Machine-learning estimates, not calculations

We ran ML-predicted DFT-HSE06 on La on Hf's site next to interstitial K in HfO2 in Pca21 and found that its binding energy (positive if they attract) (La_Hf(0) + K_i(+1) → La_Hf–K_i(+1)) is 0.22 eV.